Estimated by a model fitted to DFT

formula  space group  case  functional  pairing energy (Fermi level at the host's own trapped hole's level, > 0 is attractive) [eV]
HfO2  Pca21  C on O's site next to interstitial Cr  ML-DFT-HSE06  -4.21